| Formula | Symmetry | Functional | Elastic constant (C12) [GPa] |
|---|---|---|---|
| Co2MnHf | P-62c, #190 | ML-DFT (r2SCAN) | 113 |